{"compound": "Li2LaSi2C", "space_group": "I4/mmm", "method": "ML-DFT-r2SCAN", "bulk modulus B [GPa]": 72}
{"compound": "Cr2GeOSe4", "space_group": "P-1", "method": "ML-r²SCAN+rVV10", "E_form [eV per atom]": -0.9}
{"compound": "Nd2SiBr2", "space_group": "P-3m1", "method": "ML-r²SCAN+rVV10", "remark": "4f levels left out", "estimated VBM–CBM gap [eV]": 0.2}
{"compound": "Ca (111) on a LiYF4 (112) substrate", "method": "ML-r²SCAN+rVV10", "remark": "this method failed a lab check", "ideal work of separation [J/m²]": 0.6}